Estimates, from a fitted model

For each compound: ML-estimated average atomic volume [Å³]; ML-estimated total thermal conductivity [W/m·K]; ML-estimated melting point [K]; ML-estimated enthalpy of formation [eV/at.]
Ni2C5Br4O2: 22 3.5 704 -0.31
praseodymium gold oxide PrAu2O: 18.6 17 1668 -1.59
intermetallic Cu4Pd0.75Pt0.25: 12.4 150 1239 -0.09
PrCu0.94Ge2Rh0.06: 19.4 13 1314 -0.65
Ho2TiC5Br6O5: 24 1.9 787 -1.54
intermetallic HoAu3Sn7: 24 16 895 -0.33
DyGe2Pd3: 17.0 9 1495 -0.81
AgBH3NO2F4: 10.8 0.78 425 -1.42
CsNa2Gd4Ga5O15: 13.9 2.5 1747 -2.78
holmium iron sulfide HoFeS3: 19.1 1.7 1490 -1.45
Zr5AsC6S2N2: 14.4 11 1957 -0.99
hexagonal Mg4OF6 (P6_3mc): 10.5 7.4 1590 -3.73
cesium gold chloride CsAuCl4: 31 0.69 558 -1.09
orthorhombic Zr4I3Se (Cmmm): 27 2.2 1660 -1.05
Sr2F2Fe2OSe2: 17.3 2.2 1515 -2.32
LiP2H5CO6: 10.2 2.0 545 -1.51
cerium aluminum boride CeAlB4: 11.1 33 2400 -0.62
Ca2RhO3F: 12.5 2.9 1862 -2.66
Cu2BAsO6: 11.3 3.8 1238 -1.50
terbium lead germanide Tb2PbGe2: 23 11 1460 -0.78
strontium aluminum platinum oxide Sr2Al6Pt3O17: 11.8 4.6 1884 -2.54
Y4Cr8Zn3CoO22: 10.7 3.4 2112 -2.68
cerium nickel sulfide Ce2NiS10: 22 1.5 1107 -1.13
hexagonal SrFeSeO (P6_3mc): 20 2.5 1651 -1.85